Formula	Functional	Remark	Formation energy [eV per atom]
silicon barium boron oxynitride glass (Si0.94Ba0.03B0.03O0.206N1.166)	ML-r2SCAN+rVV10	a learned potential made the glass	-1.30